A fitted model's guesses for materials that may not exist

[ML-r2SCAN with HSE06 band edges] tetragonal GeSiS4 [No. 82], gallium replacing silicon (Ga_Si) (remark: further charges may be stable): ε(0/-) − Ev = 0.87 eV
[ML-DFT (r2SCAN)] glassy Zn0.65Hf0.35O1.35 (remark: a learned potential made the glass): static relative permittivity = 15.9
[ML-r2SCAN+rVV10 with HSE06 band edges] cubic BAs (100) on orthorhombic BaGeO3 (001): valence-band offset (BAs minus BaGeO3) = 4.57 eV
[ML-r2SCAN with hybrid band edges] Y0.5Zr0.5O1.5N0.17 on WSe2 monolayer (remark: a learned potential made the glass; this method failed a lab check): ΔEc (Y0.5Zr0.5O1.5N0.17 relative to WSe2) = 2.15 eV